Estimates, from a fitted model

compound | ML-estimated band gap [eV]
K2GeO3: 4.83
CaIn2Se4: 2.16
K3Bi2Br9: 2.63
TbHC2.98Se0.02O6: 4.03
ordered Te0.5S1.5Mo: 1.55
AgGa0.8In0.2S2 (I-42d): 2.50
Sb16H8I2N2O2: 1.02
Y4Co0.08B0.92Br6: 0.97
Ga0.96Fe0.04O2: 3.50
Na6V2Mo2N2O11: 2.99
SmRu3WCl7O7: 1.46
Li1.6Cs0.4GeO3: 5.52
Zn4Te3: 1.66
(NH4)2PtBr6: 2.07
Sr0.999In0.001ICl: 5.85
Rb2TlBiCl6: 2.65
CuGa0.6Cr0.4O2: 2.86
Ce2CdSe4: 1.92
Ag2ZnI4 (I-4): 3.39
Ag0.8Li0.2BiS2: 0.95
Nd0.62VLu0.38O4: 3.55
NaGeS5As (Pbam): 2.40
Mg2Ge0.95Co0.05: 0.69
Ga2HgTe4: 1.30
NaGa0.29In0.71Te2: 1.43
Sn4SeI6 (C2/m): 1.89
Tm4In5S13: 1.91
CaTe0.99Se0.01: 3.84
Cs2As0.5P1.5PdSe6: 1.54
Zr3VS6: 0.31
SBr3.9Cl0.1: 2.41
CsNa2As: 0.70